Si1−xGex (x = 0.375)/Si1−xGex (x = 0.84375) heterojunction, strained to Si0.75Sn0.25 (110) / ML-HSE06 + SOC (remark: this method failed a lab check) / valence-band offset (Si0.625Ge0.375 minus Si0.15625Ge0.84375): -0.27 eV
GaAs0.0625Sb0.9375/In0.0625Ga0.9375Sb on In0.125Al0.875Sb(001) / ML-HSE06 + SOC (remark: this method failed a lab check) / valence-band offset (GaAs0.0625Sb0.9375 minus In0.0625Ga0.9375Sb): 0.01 eV
Al0.375Ga0.625As0.6875P0.3125/InSb0.875N0.125 on GaP(001) / ML-HSE06 + SOC (remark: this method failed a lab check) / valence-band offset (Al0.375Ga0.625As0.6875P0.3125 minus InSb0.875N0.125): -1.65 eV
GaP0.4375Sb0.5625/MgS on GaSb(001) / ML-HSE06 + SOC (remark: this method failed a lab check) / valence-band offset (GaP0.4375Sb0.5625 minus MgS): 2.30 eV
In0.5625Ga0.4375As0.875P0.125/Al0.5Ga0.5As0.75Sb0.25 on InP(001) / ML-HSE06 + SOC (remark: this method failed a lab check) / valence-band offset (In0.5625Ga0.4375As0.875P0.125 minus Al0.5Ga0.5As0.75Sb0.25): -0.10 eV
In0.25Al0.75As0.1875P0.8125/ZnS0.5Se0.4375Te0.0625 on Ge(110) / ML-HSE06 + SOC (remark: this method failed a lab check) / valence-band offset (In0.25Al0.75As0.1875P0.8125 minus ZnS0.5Se0.4375Te0.0625): 0.32 eV
ZnxCd1−xSe (x = 0.875)/In0.0625Al0.125Ga0.8125As heterojunction, strained to Ge (110) / ML-HSE06 + SOC (remark: this method failed a lab check) / valence-band offset (Zn0.875Cd0.125Se minus In0.0625Al0.125Ga0.8125As): -0.86 eV
Si0.875Sn0.125/In0.0625Al0.9375P on GaAs(001) / ML-HSE06 + SOC (remark: this method failed a lab check) / valence-band offset (Si0.875Sn0.125 minus In0.0625Al0.9375P): 0.91 eV
InSb/In0.6875Al0.25Ga0.0625As0.9375P0.0625 heterojunction, strained to GaSb (001) / ML-HSE06 + SOC (remark: this method failed a lab check) / valence-band offset (InSb minus In0.6875Al0.25Ga0.0625As0.9375P0.0625): 0.92 eV
In0.5Ga0.5P/Al0.0625Ga0.9375As0.8125P0.1875 on GaAs(001) / ML-HSE06 + SOC (remark: this method failed a lab check) / valence-band offset (In0.5Ga0.5P minus Al0.0625Ga0.9375As0.8125P0.1875): -0.37 eV
In0.5Ga0.5As0.0625Sb0.9375/In0.75Al0.1875Ga0.0625As0.6875Sb0.3125 heterojunction, strained to InP (001) / ML-HSE06 + SOC (remark: this method failed a lab check) / valence-band offset (In0.5Ga0.5As0.0625Sb0.9375 minus In0.75Al0.1875Ga0.0625As0.6875Sb0.3125): 0.60 eV
Si1−xGex (x = 0.875)/Si1−xGex (x = 0.3125) heterojunction, strained to Si (001) / ML-HSE06 + SOC (remark: this method failed a lab check) / valence-band offset (Si0.125Ge0.875 minus Si0.6875Ge0.3125): 0.59 eV
Si1−xGex (x = 0.4375)/Si1−xGex (x = 0.8125) heterojunction, strained to InP (001) / ML-HSE06 + SOC (remark: this method failed a lab check) / valence-band offset (Si0.5625Ge0.4375 minus Si0.1875Ge0.8125): -0.20 eV
InAs/InxGa1−xP (x = 0.75) heterojunction, strained to InP (001) / ML-HSE06 + SOC (remark: this method failed a lab check) / valence-band offset (InAs minus In0.75Ga0.25P): 0.49 eV
InAs/In0.0625Al0.1875Ga0.75Sb on Al0.1875Ga0.8125Sb(001) / ML-HSE06 + SOC (remark: this method failed a lab check) / valence-band offset (InAs minus In0.0625Al0.1875Ga0.75Sb): -0.51 eV
AlAs1−xSbx (x = 0.5625)/In0.5625Ga0.4375As0.125Sb0.875 heterojunction, strained to ZnSe0.5625Te0.4375 (001) / ML-HSE06 + SOC (remark: this method failed a lab check) / valence-band offset (AlAs0.4375Sb0.5625 minus In0.5625Ga0.4375As0.125Sb0.875): -0.95 eV